Estimated by a model fitted to DFT

When the Se-O pair (Se_O–O_i) in hafnium oxide (HfO2) (Pca2_1) is calculated with estimated hybrid DFT (HSE06) (remark: shallow levels aren't counted), the trap level Et − Ev (+5/+4) is 0.15 eV. When the As-Si pair (As_N–Si_Al) in w-aluminum nitride is calculated with estimated hybrid DFT (HSE06) (remark: shallow levels aren't counted), the trap level Et − Ev (+1/-1) is 5.07 eV. We ran ML-predicted hybrid DFT (HSE06) on the P-Si pair (P_Hf–Si_Hf) in HZO (HfZrO4) (Pc) (an ordered alloy) (remark: shallow levels aren't counted) and found that its trap level Et − Ev (+3/+2) is 0.48 eV. We ran estimated hybrid DFT (HSE06) on the Cd-Na pair (Cd_Al–Na_i) in sapphire (alumina) (remark: shallow levels aren't counted) and found that its trap level Et − Ev (0/-2) is 7.77 eV. When the Hf-Hf pair (Hf_Ga–Hf_Ga) in wurtzite gallium nitride (P6_3mc) is calculated with surrogate hybrid DFT (HSE06) (remark: shallow levels aren't counted), the trap level Et − Ev (+2/+1) is 2.99 eV. We ran ML-hybrid DFT (HSE06) on the As-Ga pair (As_O–Ga_Ti) in rutile titanium dioxide (P4_2/mnm) (remark: shallow levels aren't counted) and found that its trap level Et − Ev (+4/+2) is 1.87 eV. We ran estimated hybrid DFT (HSE06) on Si on Ga's site next to interstitial Ni in beta-Ga2O3 (C2/m) (remark: shallow levels aren't counted) and found that its trap level Et − Ev (+3/+2) is 2.18 eV. When the Mg-H pair (Mg_Zn–H_i) in zincblende zinc selenide (F-43m) is calculated with ML-predicted hybrid DFT (HSE06) (remark: shallow levels aren't counted), the trap level Et − Ev (+1/-1) is 1.7 eV. We ran estimated hybrid DFT (HSE06) on the Ga-Cu pair (Ga_Ca–Cu_i) in α-calcium fluoride (remark: shallow levels aren't counted) and found that its trap level Et − Ev (+2/0) is 6.43 eV. When the Ba-Zr pair (Ba_La–Zr_La) in hexagonal lanthanum oxide is calculated with ML-hybrid DFT (HSE06) (remark: shallow levels aren't counted), the acceptor ionization energy (0/-1) is 4.87 eV. When the Sn-Co pair (Sn_Zn–Co_i) in zincite (zinc oxide) is calculated with ML-hybrid DFT (HSE06) (remark: shallow levels aren't counted), the trap level Et − Ev (+4/+3) is 0.55 eV. We ran ML-hybrid DFT (HSE06) on the W-H pair (W_Zr–H_i) in monoclinic zirconia (P2_1/c) (remark: shallow levels aren't counted) and found that its trap level Et − Ev (-2/-3) is 5.14 eV. We ran estimated hybrid DFT (HSE06) on a beryllium dopant on a boron site paired with a copper dopant on a boron site in c-boron nitride (remark: shallow levels aren't counted) and found that its trap level Et − Ev (+1/0) is 0.03 eV. We ran estimated hybrid DFT (HSE06) on N on Si's site next to interstitial Cr in diamond cubic Si (Fd-3m) (remark: shallow levels aren't counted) and found that its trap level Et − Ev (+1/0) is 0.23 eV. When O on C's site next to Sc on Si's site in 4H-SiC (P63mc) is calculated with ML-predicted hybrid DFT (HSE06) (remark: shallow levels aren't counted), the trap level Et − Ev (+1/0) is 2.52 eV. We ran ML-estimated hybrid DFT (HSE06) on the Sc-Y pair (Sc_Hf–Y_Hf) in hafnon (hafnium silicate) (remark: shallow levels aren't counted) and found that its trap level Et − Ev (+1/0) is 0.17 eV. When the Ca-Sb pair (Ca_Ge–Sb_Ge) in diamond-cubic germanium is calculated with ML-predicted hybrid DFT (HSE06) (remark: shallow levels aren't counted), the trap level Et − Ev (+1/-1) is 0.12 eV. We ran ML-hybrid DFT (HSE06) on Mg on Ga's site next to N on O's site in InGaZnO4 (P2/m) (an ordered alloy) (remark: shallow levels aren't counted) and found that its trap level Et − Ev (+3/-1) is 1.57 eV. We ran estimated hybrid DFT (HSE06) on the P-N pair (P_C–N_i) in diamond (carbon) (remark: shallow levels aren't counted) and found that its trap level Et − Ev (+1/0) is 1.53 eV. We ran ML-hybrid DFT (HSE06) on the Al-Hf pair (Al_Sn–Hf_Sn) in alpha-tin monoxide (remark: shallow levels aren't counted) and found that its acceptor ionization energy (0/-1) is 0.3 eV. We ran surrogate hybrid DFT (HSE06) on the Ca-Mn pair (Ca_Y–Mn_i) in C-type yttrium oxide (remark: shallow levels aren't counted) and found that its trap level Et − Ev (-1/-2) is 5.41 eV.